According to ML-r²SCAN, orthorhombic MgNa2Ge2O6 (Fdd2, No. 43) has an electronic dielectric permittivity ε_el (r2SCAN meta-GGA) of 2.65.

According to ML-r²SCAN, PbScS3 (R-3) has an ε_∞ of 9.5.

According to ML-r2SCAN and r2SCAN+rVV10, monoclinic NiCl2 (nickel(II) chloride) (P21/c, No. 14) has an ε_∞ of 3.95.

According to ML-r²SCAN, tetragonal BeAg2SiS4 (I-4, No. 82) has an ε_∞ of 5.87.

At the ML-r²SCAN level, BiSbSe3 (Pnma) shows an electronic dielectric permittivity ε_el (r2SCAN meta-GGA) of 14.1.

At the ML-HSE06 level, trigonal AlIn2Te3 (P31m, No. 157) shows an ε_∞ of 7.99.

According to ML-r2SCAN and HSE06, tetragonal SnCsP (P4/nmm, No. 129) has an ε_∞ of 7.12.

According to ML-r²SCAN, monoclinic CdScO2F (P21/m, No. 11) has an electronic dielectric permittivity ε_el (r2SCAN meta-GGA) of 3.69.

According to ML-r²SCAN, monoclinic TaBiCa2O6 (Pc, No. 7) has an electronic dielectric permittivity ε_el (r2SCAN meta-GGA) of 4.57.

According to ML-HSE06, Mg5Ga6O14 (C2/m) has an ε_∞ of 3.29.

According to ML-r²SCAN, CdSbP3Se7 (Pmmm) has an electronic dielectric permittivity ε_el (r2SCAN meta-GGA) of 8.6.

At the ML-r2SCAN+U level, orthorhombic Pt4Ni2ZnBeSe12 (Cmmm, No. 65) shows an ε_∞ of 14.9.

At the ML-r2SCAN and r2SCAN+rVV10 level, trigonal Mg2SeS (P3m1, No. 156) shows an ε_∞ of 4.02.

At the ML-HSE06, on the structure from r2SCAN+U level, monoclinic V10TiSr7Ge7O43 (P2, No. 3) shows an optical dielectric constant ε_∞ calculated with HSE06 of 4.07.

According to ML-r2SCANh, orthorhombic ZnSO4 (zinc sulphate) (Cmcm, No. 63) has an ε_∞ of 2.82.

At the ML-HSE06 level, monoclinic ZnMn7Sr4S12 (C2/m, No. 12) shows an ε_∞ of 5.75.

At the ML-r2SCAN and r2SCAN+rVV10 level, monoclinic Bi2F7 (P21/m, No. 11) shows an ε_∞ of 3.31.

At the ML-r²SCAN level, monoclinic BeMgSiB5 (P21/c, No. 14) shows an electronic dielectric permittivity ε_el (r2SCAN meta-GGA) of 9.3.

According to ML-PBEsol+U, triclinic Pd3Ba2F12 (P-1, No. 2) has an ε_∞ of 3.59.

At the ML-r2SCANh level, Cs2NbClO6 (C2/c) shows an ε_∞ of 2.71.

According to ML-HSE06, monoclinic ZnSi2O5 (P21/c, No. 14) has an ε_∞ of 2.49.

At the ML-HSE06 level, monoclinic AlGaGd2O6 (P21/c, No. 14) shows an ε_∞ of 4.03.

According to ML-HSE06, rhombohedral In2RbCsBr8 (R3, No. 146) has an ε_∞ of 2.84.

According to ML-HSE06, trigonal Cd2Zr2TeSeO12 (P312, No. 149) has an ε_∞ of 3.94.